crystal & space group & theory & vibrational free energy at 1000 K [meV per atom] \\
\hline
CoZnV3S8 & P6322 & ML-r2SCAN & -283 \\
AlMnY$_3$Se$_7$ & P6$_3$ & ML-r2SCAN+rVV10 & -423 \\
FrK3Fe4Se8 & Pnnm & ML-r2SCAN & -475 \\
CoSiCl$_6$ & I2$_1$2$_1$2$_1$ & ML-r2SCAN+U & -368 \\
Li$_2$Mn$_2$SiAg$_2$SnTe$_8$ & I-42m & ML-r2SCAN+rVV10 & -483 \\
Ba$_7$NiB$_6$O$_{18}$ & R-3 & ML-r2SCAN & -211 \\
RbClSe$_4$ & Pnma & ML-r2SCAN & -514 \\
Sc$_4$Na$_3$KF$_{16}$ & P4mm & ML-r2SCAN & -292 \\
CoSb$_2$O$_4$ & P4$_2$/m & ML-r2SCAN+U & -272 \\
Ca$_6$N$_2$Se$_3$ & R-3c & ML-r2SCAN+rVV10 & -345 \\
Dy$_3$YS$_6$ & R-3 & ML-r2SCAN & -376 \\
Ag$_3$Mg$_3$Sc$_4$ & Pmm2 & ML-r2SCAN & -413 \\
RhSeF & C2/m & ML-r2SCAN+rVV10 & -325 \\
ZrMgCs$_4$I$_8$Cl$_2$ & P-1 & ML-r2SCAN+rVV10 & -595 \\
Sn$_6$Cu$_2$TeSe$_2$S$_5$ & I-4c2 & ML-r2SCAN+rVV10 & -457 \\
C$_{32}$H$_{26}$O$_2$ & P-1 & ML-r2SCAN & 44 \\
YLaN$_2$ & P2$_1$2$_1$2$_1$ & ML-r2SCAN & -296 \\
Al$_2$CaSr$_2$P$_4$ & C2/m & ML-r2SCAN+rVV10 & -332 \\
Ga$_7$AsN$_8$ & Cmc2$_1$ & ML-r2SCAN & -184 \\
InLiS$_2$ & I-42d & ML-r2SCAN+rVV10 & -329 \\
AuP$_2$ & Pa-3 & ML-r2SCAN & -342 \\
RhI$_3$ & C2/m & ML-r2SCAN+rVV10 & -499 \\
SrNiOTe & P4/nmm & ML-r2SCAN & -401 \\
CoCs$_2$Sr$_2$O$_2$S$_2$ & I4/mmm & ML-r2SCAN & -410 \\